Values estimated by a neural network for real and hypothetical materials (not calculations).

With ML-HSE06, we obtain for Cs2Sc2HfS6 (P1, #1) a predicted band gap Eg of 2.66 eV. With ML-r2SCAN, we obtain for YZrRe2Os2 (Amm2, #38) an intraband plasma frequency of 3.00 eV. With ML-r2SCAN, we obtain for glassy Si0.71Al0.21Zr0.08O1.132N0.509 (remark: a learned potential made the glass) a static k value of 7.09. Calculations on Th2Ti2O7 (I-43m, #217) with ML-r²SCAN+U yield an elastic shear modulus of 61 GPa. With ML-r²SCAN+rVV10 with HSE06 band edges, we obtain for the As2Te3(100)/Cu2ZnSnS4(001) interface a valence band offset ΔEv (positive if lower in Cu2ZnSnS4) of 0.02 eV. Calculations on Hf13Sc12N28 (I4/mcm, #140) with ML-r2SCAN yield an elastic shear modulus of 155 GPa. Calculations on the (10-14) AlB4 surface (R-3m, #166) with ML-r²SCAN+rVV10 yield a surface energy σ of 2.06 J/m^2. Calculations on TaTe2 on O-terminated diamond(001) with ML-r2SCAN yield a specific interfacial energy of -1.28 J/m^2.